Q: What does ML-r2SCAN+rVV10 give for the Ti(11-20)/ML MoSe<sub>2</sub> junction?
A: The work of adhesion W<sub>adh</sub> for rigid separation is 3.27 J/m².

Q: What does ML-r2SCAN+rVV10 give for the ZrSiTe/ML Bi<sub>2</sub>Se<sub>3</sub> junction?
A: The work of adhesion W<sub>adh</sub> for rigid separation is 0.26 J/m².

Task: estimate the ML-r2SCAN+rVV10 result for the Pb(110)/ML ZrNCl junction.
Answer: work of adhesion W<sub>adh</sub> for rigid separation 0.31 J/m²

Q: What does ML-r2SCAN+rVV10 give for monolayer antimonene on Pt(110)?
A: The work of adhesion W<sub>adh</sub> for rigid separation is 3.27 J/m².

Task: estimate the ML-r2SCAN+rVV10 result for monolayer WSSe (Se side down) on HfTe2.
Answer: work of adhesion W<sub>adh</sub> for rigid separation 0.27 J/m²

Task: estimate the ML-r2SCAN+rVV10 result for the Mg(10-10)/ML ZrS<sub>3</sub> junction.
Answer: work of adhesion W<sub>adh</sub> for rigid separation 2.45 J/m²

Q: What does ML-r2SCAN+rVV10 give for monolayer ZrS3 on HfTe2?
A: The work of adhesion W<sub>adh</sub> for rigid separation is 0.26 J/m².

Q: What does ML-r2SCAN+rVV10 give for the TiSe<sub>2</sub>/ML antimonene junction?
A: The work of adhesion W<sub>adh</sub> for rigid separation is 0.26 J/m².

Task: estimate the ML-r2SCAN+rVV10 result for the AuIn<sub>2</sub>(111)/ML ZrS<sub>3</sub> junction.
Answer: work of adhesion W<sub>adh</sub> for rigid separation 0.45 J/m²

Q: What does ML-r2SCAN+rVV10 give for the W(110)/ML α-In<sub>2</sub>Se<sub>3</sub> (tetrahedral In down) junction?
A: The work of adhesion W<sub>adh</sub> for rigid separation is 5.14 J/m².

Task: estimate the ML-r2SCAN+rVV10 result for the Pt(110)/ML arsenene junction.
Answer: work of adhesion W<sub>adh</sub> for rigid separation 2.74 J/m²

Task: estimate the ML-r2SCAN+rVV10 result for the Ti<sub>3</sub>C<sub>2</sub>Cl<sub>2</sub>/ML MoSi<sub>2</sub>N<sub>4</sub> junction.
Answer: work of adhesion W<sub>adh</sub> for rigid separation 0.29 J/m²